Machine-learning estimates, not calculations

Crystal	Symmetry	System	Functional	Remark	Result
InGaZnO4	P2/m	K atom at an interstitial site beside Ti at a Ga site, an ordered alloy	ML-HSE06	-	binding energy evaluated at the valence band's top -0.26 eV
θ-Al2O3	-	substitutional tantalum on the aluminum sublattice next to a vacancy on the aluminum site	ML-estimated HSE06	shallow levels aren't counted	transition level above valence band (+2/+1) 0.23 eV
2H-MoS2	P63/mmc	one Cu atom in an interstitial position and N substituting for S side by side	estimated HSE06	-	binding energy, neutral complex from neutral partners 2.08 eV
bixbyite In2O3	Ia-3	nearest-neighbor pair of interstitial nickel and zirconium in place of one indium atom	surrogate HSE06	shallow levels aren't counted	+3/+2 ionization level above the VBM 1.69 eV
rhombohedral LiTaO3	-	Pd atom at an interstitial site, q = 0	ML-predicted r2SCAN	-	migration barrier 0.8 eV
rhombohedral LaAlO3	-	nearest-neighbor pair of In in place of one La atom and substitutional Ge on the Al sublattice	surrogate HSE06	-	pair binding energy (Ge_Al(+1) + In_La(0) → Ge_Al–In_La(+1)) 0.08 eV
argutite (GeO2)	-	Ga at a site normally held by Ge paired with Li at an interstitial site at nearest-neighbour distance	ML-HSE06	-	neutral complex dissociation energy 4.04 eV
monoclinic HfO2	P21/c	Cu_i-Fe_i pair	ML-estimated HSE06	-	binding energy for E_F pinned at the conduction band's bottom 0.4 eV
zinc-blende SiGe	-	chromium interstitial beside a Sn_Si substitution, an ordered alloy	ML-predicted HSE06	-	binding energy (positive if they attract) (Sn_Si(0) + Cr_i(+1) → Sn_Si–Cr_i(+1)) 0.1 eV
TiSi2	-	La_Si–V_Si complex, C54	surrogate r2SCAN	-	migration barrier 2.08 eV
CuAu-type InGaAs2	-	indium substituting for arsenic next to manganese substituting for indium, an ordered alloy	estimated HSE06	-	reaction energy gain for In_As(0) + Mn_In(-1) → In_As–Mn_In(-1) 0.8 eV
wurtzite BeO	P63mc	Cu_i defect and Re occupying one Be site on neighbouring sites	ML-estimated HSE06	-	complex binding energy, Re_Be(+2) + Cu_i(+1) → Re_Be–Cu_i(+3) -0.95 eV
monoclinic ZrO2	P21/c	interstitial Cu atom and Si on the Zr sublattice side by side	ML-estimated HSE06	-	complex binding energy for total charge +3 0.85 eV
anatase TiO2	I41/amd	one W atom in place of a host Ti atom next to substitutional Hf on the Ti site	ML-estimated HSE06	-	binding energy (positive if they attract) (Hf_Ti(0) + W_Ti(+1) → Hf_Ti–W_Ti(+1)) -0.01 eV
β-Ga2O3	C2/m	complex of Fe in place of one Ga atom and Mo replacing a Ga atom	surrogate HSE06	-	pair binding energy (Fe_Ga(0) + Mo_Ga(0) → Fe_Ga–Mo_Ga(0)) 0.1 eV
diamond cubic Si	Fd-3m	B substituting for Si with W substituting for Si as its nearest neighbour	ML-estimated HSE06	-	binding energy (positive if they attract) (between neutral defects) 1.43 eV